Task: estimate the ML-r²SCAN result for Mo6Ta2N7 (space group P4_332, #212).
Answer: compression modulus 335 GPa

Task: estimate the ML-r2SCAN+U result for inverse weberite MnGaF5·2H2O.
Answer: compression modulus 63 GPa

Q: What does ML-r²SCAN give for Zr6Mn5Co7Cu3 (space group Imm2, #44)?
A: The compression modulus is 135 GPa.

Q: What does ML-r²SCAN give for TaNiPt (space group P4/nmm, #129)?
A: The compression modulus is 247 GPa.